Values estimated by a neural network for materials that may not exist (not simulated directly).

Ac2Ir2O7 (Fd-3m), neutral O vacancy, O-rich
functional: ML-r2SCAN
change in net magnetisation: 0.05 Bohr magnetons

CaPdTl2 (Cmcm, no. 63), neutral Pd monovacancy, Pd-rich
functional: ML-r2SCAN
change in net magnetisation: 0.00 Bohr magnetons

CdNiBi (Pmm2, no. 25), neutral Cd monovacancy, Cd-rich
functional: ML-r2SCAN
change in net magnetisation: 0.00 Bohr magnetons

ZrGeO4 (I41/amd, no. 141), neutral Ge monovacancy, Ge-rich
functional: ML-r2SCAN
change in net magnetisation: -0.02 Bohr magnetons

Al4GeO4 (Cmc21, no. 36), neutral O monovacancy, O-rich
functional: ML-r2SCAN
change in net magnetisation: 0.00 Bohr magnetons

CaCo2Ge2 (I4/mmm, no. 139), neutral Co monovacancy, Co-rich
functional: ML-r2SCAN
change in net magnetisation: 0.33 Bohr magnetons

W3Sc (Pm-3n, no. 223), neutral W monovacancy, W-rich
functional: ML-r2SCAN
change in net magnetisation: 0.00 Bohr magnetons

Al3ZnP7 (P21/m, no. 11), neutral P monovacancy, P-rich
functional: ML-r2SCAN
change in net magnetisation: 1.06 Bohr magnetons

hafnon (HfSiO4), neutral O monovacancy, O-rich
functional: ML-r2SCAN
change in net magnetisation: 0.00 Bohr magnetons

In2Ir2O7 (Fd-3m), neutral O vacancy, O-rich
functional: ML-r2SCAN
change in net magnetisation: -0.01 Bohr magnetons

ZrFe2Ge2 (I4/mmm, no. 139), neutral Fe monovacancy, Fe-rich
functional: ML-r2SCAN
change in net magnetisation: -2.30 Bohr magnetons

V6P3Se2S (C2/m, no. 12), neutral P monovacancy, P-rich
functional: ML-r2SCAN
change in net magnetisation: 1.07 Bohr magnetons

RuAs (Pnma), neutral Ru vacancy, Ru-rich
functional: ML-r2SCAN
change in net magnetisation: 0.00 Bohr magnetons

Mn3CrWO6S3 (P63/m), neutral S vacancy, S-rich
functional: ML-r2SCAN
change in net magnetisation: 0.02 Bohr magnetons

RuCo7 (Fm-3m, no. 225), neutral Co monovacancy, Co-rich
functional: ML-r2SCAN
change in net magnetisation: -1.54 Bohr magnetons

MgMnV5O12 (P1, no. 1), neutral O monovacancy, O-rich
functional: ML-r2SCAN+U
change in net magnetisation: 2.03 Bohr magnetons